Q: What does ML-r²SCAN+rVV10 and r²SCAN give for AlPSe3S (space group P1)?
A: The electron polaron stabilization energy is 28 meV.

Task: estimate the ML-r²SCAN+SOC result for Ba2GeP2N6 (space group C2221).
Answer: α (VB spin splitting) 0.0818 eV Å

Task: estimate the ML-DFT-r2SCAN result for orthorhombic MnGaSi (space group Pnma).
Answer: pressure coefficient of the band gap dE_g/dP 6 meV/GPa

Task: estimate the ML-r²SCAN+U result for orthorhombic SrMn$_2$F$_6$ (space group Pbcn).
Answer: ferromagnetic stabilization energy relative to the lowest competing magnetic order -8 meV per magnetic atom